Output of a DFT surrogate for materials that may not exist (not first-principles results)

ML-r²SCAN gives CuYCaSi3 in Fmmm, #69 a permittivity at 633 nm (ε1) of 9.2. ML-r²SCAN gives AuPt7 in Fm-3m, #225 a permittivity at 633 nm (ε1) of -20.9.